Values estimated by a neural network for possibly hypothetical materials:

Y8OsAs7O32 (P1) | ML-hybrid DFT (HSE06) | predicted energy gap 2.53 eV
LaBi₂Te₄I (#156) | ML-G0W0 with spin-orbit coupling | predicted energy gap 1.17 eV
AlIn₃Ge₂Se₂ (#221) | ML-hybrid DFT (HSE06) | predicted energy gap 0.58 eV
Cs₅K₁₅Pb₁₂F₄₈ (cesium potassium lead fluoride) (#81) | ML-hybrid DFT (HSE06) | predicted energy gap 4.36 eV
Pb₄Ti₂TaAsO₁₃ (#31) | ML-hybrid DFT (HSE06) | predicted energy gap 2.93 eV
BaAcGaTiO₆ (#216) | ML-hybrid DFT (HSE06) | predicted energy gap 4.74 eV
Mg6CoRh2Se5S5 (P-1) | ML-hybrid DFT (HSE06) | predicted energy gap 1.66 eV
CsGeAsO₄ (#11) | ML-hybrid DFT (HSE06) | predicted energy gap 5.19 eV
Sc₃Pt₂CuIn₂Sb (#11) | ML-hybrid DFT (HSE06) | predicted energy gap 0.00 eV
In4Te3O3 (P1) | an ML model of an optimally tuned hybrid with spin-orbit coupling | predicted energy gap 1.13 eV
Ta₆Pd₅Se₁₂S₇ (#47) | ML-hybrid DFT (HSE06) | predicted energy gap 0.04 eV
Ca₂ScTaSi₂O₁₀ (#2) | ML-hybrid DFT (HSE06) | predicted energy gap 5.88 eV
Ba₁₀Y₅Cu₁₅O₃₃ (barium yttrium copper oxide) (#2) | ML-hybrid DFT (HSE06) | predicted energy gap 1.03 eV
Y4Al3As4Pt9 (P4/nmm) | ML-hybrid DFT (HSE06) | predicted energy gap 0.00 eV
Rb2NaIrO6 (P-31c) | ML-hybrid DFT (HSE06) | predicted energy gap 1.75 eV
Si₃B₃O₉N (#155) | an ML model of an optimally tuned hybrid | predicted energy gap 9.57 eV
Y₄RhSe₃ (yttrium rhodium selenide) (#63) | ML-hybrid DFT (HSE06) | predicted energy gap 0.00 eV
NaPb₅ScO₁₂ (sodium lead scandium oxide) (#62) | ML-hybrid DFT (HSE06) | predicted energy gap 1.37 eV
Bi₂CoIn₂Cl₆ (bismuth cobalt indium chloride) (#12) | ML-hybrid DFT (HSE06) | predicted energy gap 1.59 eV
K₂LaYTe₄ (potassium lanthanum yttrium telluride) (#10) | ML-hybrid DFT (HSE06) | predicted energy gap 2.06 eV
Nb2FeOsSb2 (R3m) | ML-hybrid DFT (HSE06) | predicted energy gap 1.16 eV
Mg₂Ni₆H₇ (magnesium nickel hydride) (#139) | ML-hybrid DFT (HSE06) | predicted energy gap 0.00 eV
Ba₂Pr₃Al₂SbSe₈ (#160) | ML-hybrid DFT (HSE06) (remark: 4f levels left out) | predicted energy gap 1.70 eV
Na₆SnBr₈ (sodium tin bromide) (#225) | ML-hybrid DFT (HSE06) | predicted energy gap 3.77 eV
Li-Tl-U-Pt compound Li₂Tl₂UPt₄ (#173) | ML-hybrid DFT (HSE06) | predicted energy gap 0.00 eV
Sr2PdH4 (Pnma) | ML-hybrid DFT (HSE06) | predicted energy gap 2.44 eV
Ba₂La₂MgZr₃O₁₂ (#1) | ML-hybrid DFT (HSE06) | predicted energy gap 5.24 eV
AgAsS₃ (#36) | ML-DD-r2SCANH with spin-orbit coupling | predicted energy gap 2.03 eV
AgInAl4Se8 (C2) | ML-HSE06+D3 | predicted energy gap 2.04 eV
Ge₂Se₃S (#24) | ML-hybrid DFT (HSE06) | predicted energy gap 2.22 eV
SnNb₂O₇ (tin niobium oxide) (#9) | ML-GW (G0W0 from r2SCAN) | predicted energy gap 4.29 eV
Ba24Zr2NbMoO32 (P4/mmm) | ML-hybrid DFT (HSE06) | predicted energy gap 1.54 eV